Surrogate-model predictions

compound  method  remark  result
tetragonal V₃S(110)/cubic LuIr₂(111)  surrogate r2SCAN+rVV10  -  work of interfacial separation 4.09 J/m²
ZrN(001) (rock salt structure)/Y(0001) interface  surrogate r2SCAN+rVV10  this method has passed no lab check, and failed one on pairs that react  work of separation (WoS) 2.39 J/m²